Estimates from a network trained on simulations for known or invented materials (not simulated directly).

When Sn_{Li} in LiInSnP2S (Pca2_1) (in the growth that favours it most) is calculated with ML-r²SCAN+rVV10 with HSE06 band edges (remark: further charges may be stable), the defect formation energy at mid-gap is 0.7 eV.

When Co_{Ti} in Pb3NdAlTi3O12 (R3c) is calculated with an ML model of the study of a defect (r²SCAN, against HSE06's band edges) (remark: further charges may be stable), the defect formation energy for a midgap Fermi level, minimized over the allowed atomic chemical potentials is 0.0 eV.

When interstitial O in MgO (Fm-3m) is calculated with an ML model of the study of a defect (r²SCAN, against HSE06's band edges) (remark: further charges may be stable), the defect formation energy for a midgap Fermi level, minimized over the allowed atomic chemical potentials is 3.9 eV.

When v_{As} in Al2SiAs2Se2 (P-42m) (in the growth that favours it most) is calculated with ML-r²SCAN with HSE06 band edges (remark: further charges may be stable), the defect formation energy at mid-gap is 2.9 eV.

We ran ML-r²SCAN with HSE06 band edges on Al_{Si} in beryllium silicon nitride (Pbca) (in the growth that favours it most) (remark: further charges may be stable) and found that its defect formation energy at mid-gap is 0.1 eV.

We ran an ML model of the study of a defect (r²SCAN, against HSE06's band edges, with one trapped carrier's self-interaction removed) on H_{i} in Al2GeO5 (C2/c) (remark: further charges may be stable) and found that its defect formation energy for a midgap Fermi level, minimized over the allowed atomic chemical potentials is 1.1 eV.

We ran ML-r²SCAN+rVV10 with HSE06 band edges on Al_{Sn} in barium tin tetrafluoride (P4/nmm) (in the growth that favours it most) (remark: further charges may be stable) and found that its defect formation energy at mid-gap is 1.6 eV.

When S_{Al} in ordered AgAlTe0.5S1.5 (C2) (in the growth that favours it most) is calculated with ML-r²SCAN with HSE06 band edges (remark: further charges may be stable), the defect formation energy at mid-gap is 3.6 eV.

When Ga_{i} in SnGa4O7 (Pmn2_1) (in the growth that favours it most) is calculated with ML-r²SCAN with HSE06 band edges (remark: further charges may be stable), the defect formation energy at mid-gap is 1.2 eV.

When Ta_{Te} in TeSe2 (R-3m) (in the growth that favours it most) is calculated with ML-r²SCAN+rVV10 with HSE06 band edges (remark: further charges may be stable), the defect formation energy at mid-gap is 0.1 eV.

We ran ML-r²SCAN with HSE06 band edges on Mg_{i} in ordered Hg0.5Mg0.5Se (I-42d) (in the growth that favours it most) (remark: further charges may be stable) and found that its defect formation energy at mid-gap is 0.8 eV.

We ran ML-r²SCAN with HSE06 band edges on interstitial Cs in CsSc3O5 (P21/m) (in the growth that favours it most) (remark: further charges may be stable) and found that its defect formation energy at mid-gap is 2.7 eV.